# Learned estimates of DFT results (not calculations)

Crystal & Symmetry & Case & Functional & Remark & Result \\
\hline
LiAs$_{4}$Te$_{7}$ & #164 & - & ML-r2SCAN+rVV10 & - & bare plasma frequency ω$_{pl}$ 2.19 eV \\
Sc$_{4}$CN$_{3}$ & #221 & - & ML-r²SCAN & - & bulk modulus K 200 GPa \\
tetragonal CoPt (001)/monoclinic Y$_{2}$SiO$_{5}$ (20$\bar{1}$) contact & - & - & ML-r2SCAN+rVV10 with HSE06 band edges & this method failed a lab check & E$_{c}$ − E$_{F}$ at the interface 2.38 eV \\
CaMnHf$_{2}$Se$_{6}$ & #5 & Tm-for-Ca substitution & ML-DD-RSH-CAM & further charges may be stable; 4f levels left out & charge-state transition level (+/0) referenced to the VBM 1.94 eV \\
AgAcF$_{4}$ & #15 & - & ML-r²SCAN & - & predicted bandgap energy 3.10 eV \\
a-SnMgInO$_{x}$ (Sn:Mg:In = 65:22:13) & - & - & ML-r2SCAN+rVV10 & a learned potential made the glass & ρ 6.10 g/cm³ \\
Ba2HgO3 & R-3m & - & ML-HSE06, on the structure from r2SCAN+U & - & clamped-ion dielectric permittivity ε(∞) 3.52 \\
a-W–Ge–Se–S (46 at.% W, 19 at.% Ge, 4 at.% Se and 31 at.% S) & - & - & ML-r2SCAN+rVV10 & a learned potential made the glass & elastic modulus (E) 96 GPa \\
Sc$_{2}$O$_{3}$ & #206 & Pm-for-Sc substitution, in the growth that favours it most & ML-r2SCAN with HSE06 band edges & further charges may be stable & ΔH$_{f}$ (E$_{F}$ = E$_{VBM}$ + E$_{g}$/2) 0.77 eV \\
AgHg$_{2}$InTe$_{4}$ & #121 & at 300 K & ML-r2SCAN+rVV10 & - & lattice thermal conductivity without isotope scattering 0.60 W/m-K \\
CaTi & Cmcm & (010) surface & ML-r²SCAN & - & electron work function 2.78 eV \\
a-MgSiTiO$_{x}$ (Mg:Si:Ti = 66:23:11) & - & - & an ML model of a learned potential & - & ρ 2.99 g/cm³ \\